However they are worded, all statements below give machine-learned estimates of the named method's results, not calculations or measurements. Some random noise has been added.

With the ML-predicted HSE06 functional, the pair binding energy for the 1NN complex of the W interstitial with an interstitial Ag atom in CdTe (remark: all defects neutral) works out to about 0.82 eV.
When an interstitial F atom at the buried interface of Mo3Ge-covered SiGe(110) (remark: an idealized interface) is treated with ML-predicted r2SCAN, the interface segregation energy is -0.8 eV.
With ML-predicted HSE06, the pair binding strength (energy by which the neutral pair lies below its separate neutral constituents) for the first-neighbour pair formed by the W-on-Ge substitution and the Ni interstitial in germanium is 1.26 eV.
Next is the Mo interstitial held at the Mg3V complex in germanium, where ML-predicted HSE06 puts the sequential binding energy (energy with which the preformed neutral cluster holds one further neutral interstitial) at 2.5 eV.
ML-predicted HSE06 defect-pair binding energy for a defect pair in germanium with Re on a host lattice site next to substitutional Cu (remark: all defects neutral): 0.4 eV.
For the vacancy-dopant cluster S3V in germanium after capturing one N atom in an interstitial position, the ML-predicted HSE06 incremental binding energy (separate cluster and interstitial minus the combined complex, all neutral) is 1.58 eV.
ML-predicted r2SCAN | the vanadium interstitial at the Si(001) face beneath a layer of Ba (remark: an idealized interface) | best-site segregation energy (interface minus semiconductor interior) | -1.2 eV
Result for a complex of one Zn atom in an interstitial position and substitutional C on the Al site at nearest-neighbour separation in zinc-blende AlAs, ML-predicted HSE06 level, neutral-pair binding energy (positive when the pair is more stable than its separate neutral parts): 1.6 eV.
ML-predicted r2SCAN relaxed work of separation for the Pd(001)/rutile-type RuO2(101) stack with 12.3 C atoms per square nanometre between the layers (remark: not checked against measurements): 1.8 J/m².
ML-predicted r2SCAN work of separation for anti-rutile-type Ti2N(101) coated with Ag(111), with 6.2 atoms/nm² of Cl at the boundary (remark: not checked against measurements): about 0.2 J/m².
For reference, the ML-predicted r2SCAN dopant segregation energy for an interface between La2Ni3 (relaxed from COD 1540869) and Si(110) containing interstitial Cu (remark: an idealized interface) is -1.6 eV.
Entry for Zn on a host lattice site placed at the VSi2-on-Ge(001) interface (remark: an idealized interface): ML-predicted r2SCAN dopant segregation energy (positive if the dopant prefers the semiconductor interior to every interface site) = about -0.7 eV.
Next is Si on the W sublattice in the first coordination shell of one Pt atom in an interstitial position in bulk 2H-WSe2 (remark: all defects neutral), where ML-predicted HSE06 puts the defect-pair binding energy at 2.1 eV.
Checked the ML-predicted HSE06 defect-pair binding energy for one Pt atom in an interstitial position paired with an interstitial Zr atom at nearest-neighbour distance in germanium (remark: all defects neutral) and got about 1.4 eV.
What does ML-predicted r2SCAN give for the relaxed separation work (lower of the values for leaving the impurity on the film or on the substrate) of the interface between Pd(111) and rock salt-type TiN(001) containing C at a dose of 4.5e14 cm^-2 (remark: not checked against measurements)? 1.24 J/m2.
Using ML-predicted HSE06, we find that the neutral-pair binding energy (positive when the pair is more stable than its separate neutral parts) for the 1NN complex of substitutional P on the Si site with a single Ba atom replacing Si in Si (Fd-3m) is about 2.02 eV.
